Neural-network predictions for materials that may not exist (not simulated directly)

Calculations on Rh and Sn on each other's sites in RhSn4 (I41/acd) (charge: 0) with ML-r²SCAN yield a close anti-site pair energy of 2.34 eV. Calculations on ErPuSc12O24 (R-3) with ML-r²SCAN+U (remark: without LO-TO splitting) yield a top zone-centre optical mode of 718 cm^-1. With ML-r²SCAN, we obtain for Cu$_{2}$AlBSe$_{4}$ (I-4) an ε$_{inf}$ of 7.94. With ML-r²SCAN+rVV10, we obtain for InBO$_{3}$(10-14) with a Gd$_{3}$NbO$_{7}$(111) overlayer (remark: this method failed a lab check) an ideal work of separation of 1.76 J m-2. With ML-r²SCAN, we obtain for the ZnS(001)–Pd$_{2}$Ge interface an interfacial energy γ of 1.34 J m-2. With ML-r²SCAN, we obtain for Li$_{6}$Cd$_{2}$Si$_{3}$HgSe$_{6}$S$_{6}$ (Fmm2) a static dielectric constant ε$_{0}$ of 9.5. Calculations on Rh$_{2}$HfP (rhodium hafnium phosphide) (Fm-3m) with ML-r²SCAN yield a heat of formation of -0.78 eV atom⁻¹. With ML-HSE, we obtain for Cs2NaInO2 (Ibam) a predicted bandgap energy of 1.38 eV. Calculations on Fm-3m Co(110) on R-3m ScAlCO(01-12) with ML-r²SCAN+rVV10 (remark: this method failed a lab check) yield an ideal work of separation of 2.17 J m-2. Calculations on amorphous In$_{2}$O$_{3}$-SnO$_{2}$-HfO$_{2}$-Ga$_{2}$O$_{3}$ (molar ratio 26.4:35.1:29.7:8.8) with ML-r²SCAN with HSE06's shift (remark: a learned potential made the glass; this method failed a lab check) yield a predicted Tauc band gap of 2.91 eV. With ML-r²SCAN+rVV10 with HSE06 band edges, we obtain for 1L-BiOBr contacted by graphite (remark: this method failed a lab check) a Schottky barrier to the conduction band of -0.17 eV. With ML-HSE, we obtain for C$_{18}$H$_{17}$FN$_{2}$O (P-1) a predicted bandgap energy of 3.80 eV.